{"compound": "ZrSiSe–single-layer BiOBr interface", "method": "ML-r2SCAN+rVV10", "work of separation without relaxation [J m⁻²]": 0.22}
{"compound": "PdBi2–single-layer PdSe2 interface", "method": "ML-r2SCAN+rVV10", "work of separation without relaxation [J m⁻²]": 0.44}